compound & symmetry & case & theory & electron affinity [eV] \\
\hline
MgPt(CN)4 & P42/mcm & (110) surface, from the bulk band edges & ML-HSE06 & 3.20 \\